# Estimates from a network trained on simulations for possibly hypothetical materials (not calculations)

TlCr3S5 (thallium chromium sulfide) (C2/m)
functional: ML-r²SCAN
remark: without LO-TO splitting
top optical phonon: 381 cm⁻¹

Cs3Sb (cesium antimonide) (Fm-3m), (1 1 0)-oriented surface, from the bulk band edges
functional: ML-HSE06
ionization potential: 2.4 eV

P63/mmc Be(0001) on P-31m CdAs2O6(10-12)
functional: ML-r2SCAN+rVV10 with HSE06 band edges
remark: this method failed a lab check
electron barrier: 0.1 eV

NaPbIrCl6 (sodium lead iridium chloride) (P312), (0001)-oriented surface
functional: ML-r²SCAN
surface energy: 0.1 J/m²

Zr2TiGa2 (Immm)
functional: ML-r²SCAN
resistivity at 300 K: 65 μΩ cm

PrIrGe (praseodymium iridium germanide) (Pnma)
functional: ML-r²SCAN
energy of formation: -0.9 eV per atom

amorphous bismuth barium oxide (Ba/(Bi+Ba) = 0.39)
functional: ML-r2SCAN+rVV10
remark: a learned potential made the glass
formation energy: -1.9 eV/atom

Rb4MgCdPb2 (C2/m), interstitial Rb, in the growth that favours it most
functional: ML-r2SCAN with HSE06 band edges
remark: further charges may be stable
formation energy with Fermi level in mid gap: 0.5 eV

Zn2NiTeO6 (C2/c), v(O)^× defect, under oxygen-rich conditions
functional: ML-r2SCAN+U
defect formation energy: 2.9 eV

SiNi3 (Immm)
functional: ML-r²SCAN
bulk modulus: 227 GPa

interface of In0.125Al0.875As0.875P0.125 with AlSb, coherently strained to (001)-oriented InP
functional: ML-HSE06+SOC
remark: this method failed a lab check
hole barrier from the first layer into the second: -0.8 eV

Re dissolved in Pt at 700 K
functional: ML-r²SCAN
free energy of segregation to grain boundaries: 0.0 eV